Machine-learning estimates for possibly hypothetical materials (not calculations).

We ran ML-DFT-r2SCAN on Sc$_3$Pd (Cmmm) and found that its luminous transmittance T$_{lum}$ for a 10 nm thin film is 33.4 %.
We ran ML-r2SCAN shifted to the HSE06 gap on In2HfO5 (P21) and found that its ν$_d$ is 27.9.
When V3In2N2 (P63/mmc) is calculated with ML-DFT-r2SCAN, the atomic volume is 13.6 Å³ per atom.
When RaZnRb$_2$F$_6$ (Fm$\bar{3}$m) is calculated with ML-DFT-r2SCAN, the r2SCAN band gap before spin-orbit correction is 5.48 eV.
When Fe$_3$In (P2$_1$/m) is calculated with ML-r2SCAN+rVV10, the imaginary part of the dielectric constant due to interband transitions at 1.25 eV is 22.3.
When WNbGaO$_6$ (P$\bar{1}$) is calculated with ML-r2SCAN+U, the C$_{13}$ is 143 GPa.
We ran ML-DFT-r2SCAN on VB3 (P63/mcm) and found that its atomic volume is 7.70 Å³ per atom.
We ran ML-DFT-r2SCAN on Pt$_2$Os$_3$SnNi$_4$Al$_{12}$Ti$_2$ (Fmm2) and found that its predicted band gap with SOC is 0.00 eV.
We ran ML-DFT-r2SCAN on CuP$_4$S$_3$Br (P$\bar{1}$) and found that its r2SCAN band gap before spin-orbit correction is 1.97 eV.
When RhZn2 (Cmcm) is calculated with ML-DFT-r2SCAN, the C$_{44}$ is 73.3 GPa.
We ran ML-DFT-r2SCAN on In5ZnSi (Cmcm) and found that its absorption cross section per unit volume of a small sphere in water from 400 to 700 nm is 5.90 μm²/μm³.
We ran ML-r2SCAN+rVV10 on Mo$_3$WSe$_4$S$_4$ (P3m1) and found that its vib. free energy (298 K) is 9 meV per atom.
When Ca2SnAs2 (P21/c) is calculated with ML-r2SCAN+rVV10, the speed of sound (transverse waves) is 2.44 km s⁻¹.
We ran ML-DFT-r2SCAN on Rb3SrBa2F9 (P-3m1) and found that its electron effective mass in the ab plane is 0.54 mₑ.
When Al$_3$V$_4$Ta (Pmmm) is calculated with ML-DFT-r2SCAN, the vib. free energy (298 K) is 9 meV per atom.
When Cu2TiSn (P63/mmc) is calculated with ML-DFT-r2SCAN, the plasmonic FOM (−Re ε/Im ε) at 633 nm is 0.00.